Surrogate-model predictions

According to surrogate HSE06, a substitutional Cd impurity at the C site adjacent to the Cr interstitial (Cd(C)–Cr(i)) in 4H-SiC has a binding energy (positive if they attract) (Cd_C(0) + Cr_i(+2) → Cd_C–Cr_i(+2)) of 1.55 eV. According to ML-estimated HSE06, S on N's site next to interstitial Cr in wurtzite GaN (P63mc) has a binding energy (positive if they attract) (S_N(+1) + Cr_i(+3) → S_N–Cr_i(+4)) of -1.78 eV. At the ML-predicted HSE06 level, W on Si's site next to interstitial Cu in diamond cubic Si (Fd-3m) shows a binding energy (positive if they attract) (Fermi level at the conduction band's bottom) of 0.79 eV. At the ML-estimated HSE06 level, a substitutional Ga impurity at the Si site adjacent to the N interstitial (Ga(Si)–N(i)) in alpha-quartz SiO2 (P3221, #154) shows a binding energy (positive if they attract) (Ga_Si(0) + N_i(+2) → Ga_Si–N_i(+2)) of 1.86 eV. According to ML-predicted HSE06, a substitutional S impurity at the O site adjacent to the N interstitial (S(O)–N(i)) in theta-Al2O3 has a binding energy (positive if they attract) (between neutral defects) of 0.19 eV. At the ML-HSE06 level, a substitutional Ca impurity at the Ga site adjacent to an As vacancy (Ca(Ga)–V(As)) in zinc-blende GaAs shows a binding energy (positive if they attract) (Ca_Ga(-1) + v_As(+1) → Ca_Ga–v_As(0)) of 1.2 eV. According to ML-predicted HSE06, a substitutional N impurity at the O site adjacent to a substitutional N impurity at the O site (N(O)–N(O)) in rutile SnO2 has a binding energy (positive if they attract) (N_O(0) + N_O(+2) → N_O–N_O(+2)) of 2.69 eV. At the ML-predicted HSE06 level, a substitutional Cu impurity at the Hf site adjacent to a substitutional Mo impurity at the Hf site (Cu(Hf)–Mo(Hf)) in monoclinic HfO2 shows a binding energy (positive if they attract) (Fermi level at mid-gap) of 1.25 eV.